The ML-estimated linear thermal expansion coefficient exhibited by Zn2Si (zinc silicide) is 17.5 10⁻⁶/K.

material=Tm2Be3Si6O18, property=ML-estimated linear thermal expansion coefficient, value=2.7 ppm/K